Estimates for ideal, clean interfaces

* Bi₂Se₃(0001)/Cr₂O₃(0001): estimated r²SCAN+rVV10 work of separation 0.41 J/m²
* Fm-3m Co2MnSi(111) on P63mc PbI2(0001): estimated r²SCAN+rVV10 (remark: this method failed a lab check: work of separation) work of separation 0.92 J/m²
* K(110)/Ta₃N₅(110): estimated r²SCAN+rVV10 (remark: this method failed its lab check) work of separation 1.02 J/m²
* bcc W(110)/WSi₂(101): estimated r²SCAN+rVV10 work of separation 4.57 J/m²
* LaGa₂(101̄2)/NdTe(100): estimated r²SCAN+rVV10 work of separation 1.4 J/m²
* ZrSi(010)/Cu₃TaS₄(100): estimated r²SCAN+rVV10 (remark: this method failed a lab check: work of separation) work of separation 1.26 J/m²
* AlB₂(0001)/Rb₂S(110): estimated r²SCAN+rVV10 (remark: this method failed a lab check: work of separation) work of separation 0.93 J/m²
* P6/mmm NbAu2(10-10) on P213 RuSi(110): estimated r²SCAN+rVV10 (remark: this method failed a lab check: work of separation) work of separation 4.39 J/m²
* Cu3Au(111) on VSi2(0001) (C40 structure): estimated r²SCAN+rVV10 (remark: this method has passed no lab check, and failed one on pairs that react) work of separation 3.13 J/m²
* ZrTe(112̄0)/Ru(101̄1): estimated r²SCAN+rVV10 work of separation 3.3 J/m²
* Im-3m Nb(110) on Fm-3m YB12(111): estimated r²SCAN+rVV10 work of separation 7 J/m²
* Zn(0001)/trigonal GeO₂(101̄0): estimated r²SCAN+rVV10 (remark: this method failed a lab check: work of separation) work of separation 1.79 J/m²
* IrO₂(101)/TiB(001): estimated r²SCAN+rVV10 work of separation 4.94 J/m²
* Ti₂AlC(0001)/MgSe(100): estimated r²SCAN+rVV10 (remark: this method failed a lab check: work of separation) work of separation 2.13 J/m²
* YbIn(110)/Cu₆Sn₅(001): estimated r²SCAN+rVV10 work of separation 2.19 J/m²
* NiB(111)/Sb₂Te₂Se(0001): estimated r²SCAN+rVV10 (remark: this method failed a lab check: work of separation) work of separation 0.55 J/m²
* I4/mmm ZrH2(112) on P4/mcc TaTe4(100): estimated r²SCAN+rVV10 work of separation 1.38 J/m²
* P63/mmc Re(0001) on Fm-3m TbAs(100): estimated r²SCAN+rVV10 work of separation 2.5 J/m²
* Al(111)/tetragonal zirconia-structured ZrO₂(101): estimated r²SCAN+rVV10 (remark: this method failed a lab check: a work of adhesion's change between two substrates) work of separation 1.02 J/m²
* P-31c Ti6O(10-10) on Pmc21 AlGaN2(110) [wurtzite (10-10)]: estimated r²SCAN+rVV10 (remark: this method failed a lab check: work of separation) work of separation 3.38 J/m²
* Tl(0001)/ZrSiO₄(100): estimated r²SCAN+rVV10 (remark: this method failed a lab check: a work of adhesion's change between two substrates) work of separation 0.49 J/m²
* Fm-3m LaSe(100) on Immm Li2PdO2(001): estimated r²SCAN+rVV10 (remark: this method failed a lab check: work of separation) work of separation 0.98 J/m²
* Sn(100)/CuAlSe₂(101): estimated r²SCAN+rVV10 (remark: this method failed a lab check: work of separation) work of separation 0.6 J/m²
* Al(100)/CaF₂(111): estimated r²SCAN+rVV10 (remark: this method failed a lab check: work of separation) work of separation 0.32 J/m²